At the ML-r2SCAN meta-GGA level, AlGaN2 (0001) covered by Pt2Ge shows an interface energy of 1.09 J/m². According to ML-r2SCAN meta-GGA, SiGe (110) covered by TaSi2 has an interface energy of 1.62 J/m². According to ML-r2SCAN meta-GGA, Cd2SeTe (001) covered by ScGa2 has an interface energy of -0.02 J/m². According to ML-r2SCAN meta-GGA, AlGaSb2 (001) covered by Sc3In has an interface energy of -0.68 J/m². At the ML-r2SCAN meta-GGA level, 4H-SiC (0001) covered by IrSn shows an interface energy of 1.19 J/m². According to ML-r2SCAN meta-GGA, AlP (110) covered by NiSi2 has an interface energy of 1.02 J/m². At the ML-r2SCAN meta-GGA level, TiB2 on 4H-SiC(0001) shows an interface energy of 1.49 J/m². According to ML-r2SCAN meta-GGA, TaMoN on ZnTe(001) has an interface energy of 0.41 J/m². At the ML-r2SCAN meta-GGA level, Si (001) covered by La3In, with segregated Al shows an interface energy of -0.73 J/m². At the ML-r2SCAN meta-GGA level, TaNi2 on Si(001) shows an interface energy of 0.11 J/m². According to ML-r2SCAN meta-GGA, 6H-SiC (0001) covered by ScAg has an interface energy of 1.15 J/m². At the ML-r2SCAN meta-GGA level, O-terminated diamond (110) covered by ErGa2 shows an interface energy of -2.52 J/m². According to ML-r2SCAN meta-GGA, GaN (10-10) covered by TiC has an interface energy of 0.69 J/m². According to ML-r2SCAN meta-GGA, CdZnTe2 (001) covered by VGe2 has an interface energy of 1.10 J/m². At the ML-r2SCAN meta-GGA level, β-Ga2O3 (100) covered by Zr5Si3 shows an interface energy of -2.19 J/m². At the ML-r2SCAN meta-GGA level, CdSe (0001) covered by Hf5Si3 shows an interface energy of -0.20 J/m².